Machine-learning estimates, not calculations

hafnium dioxide (space group Pca2_1), N–Sn complex (N_O–Sn_Hf) by ML-DFT-HSE06 => binding energy (positive if they attract) (N_O(+5) + Sn_Hf(0) → N_O–Sn_Hf(+5)) 0.69 eV
germanium, Be–Zn complex (Be_Ge–Zn_Ge) by ML-DFT-HSE06 => binding energy (positive if they attract) (Be_Ge(-2) + Zn_Ge(-2) → Be_Ge–Zn_Ge(-4)) -1.45 eV
rutile SnO2 (space group P42/mnm), Li on Sn's site next to interstitial Cr by ML-predicted DFT-HSE06 => binding energy (positive if they attract) (Li_Sn(-3) + Cr_i(+2) → Li_Sn–Cr_i(-1)) 4.21 eV
β-carborundum, Ge–P complex (Ge_Si–P_Si) by estimated DFT-HSE06 => binding energy (positive if they attract) (Ge_Si(0) + P_Si(+1) → Ge_Si–P_Si(+1)) -0.01 eV
sapphire (aluminium oxide), Hf–Li complex (Hf_Al–Li_i) by ML-DFT-HSE06 => binding energy (positive if they attract) (Hf_Al(+1) + Li_i(+1) → Hf_Al–Li_i(+2)) -0.34 eV
cubic diamond (carbon), Ge–vacancy pair (Ge_C–V_C) by ML-estimated DFT-HSE06 => binding energy (positive if they attract) (between neutral defects) 6.32 eV
indium gallium zinc oxide (space group P2/m), Be–S complex (Be_In–S_O), ordered arrangement of the alloy atoms by ML-predicted DFT-HSE06 => binding energy (positive if they attract) (Be_In(-1) + S_O(+4) → Be_In–S_O(+3)) 3.13 eV
monoclinic zirconium oxide, Nb–Nb complex (Nb_Zr–Nb_Zr) by estimated DFT-HSE06 => binding energy (positive if they attract) (Nb_Zr(-1) + Nb_Zr(-1) → Nb_Zr–Nb_Zr(-2)) -0.1 eV